Predictions of a model fitted to DFT for possibly hypothetical materials (not simulated directly)

ML-r2SCAN+rVV10 run on melt-quenched amorphous Al0.7Si0.3OxNy (N/(N+O) = 0.59) (remark: a learned potential made the glass) finished: modulus of elasticity = 203 GPa
ML-r²SCAN run on AgCd2BiSe4 [I-42m, No. 121] finished: clamped-ion permittivity ε∞ computed with the r2SCAN functional = 8.4